# Neural-network predictions for possibly hypothetical materials (not simulated directly)

With ML-DFT-r2SCAN, we obtain for La7 P16 Pt12 Y1 Zr4 (I4_1md) a DOS at the Fermi level of 0.291 per eV per atom.

With ML-DFT-r2SCAN, we obtain for Ge2 Ir5 Sn1 (I4/mcm) a smallest principal plasma frequency of 2.31 eV.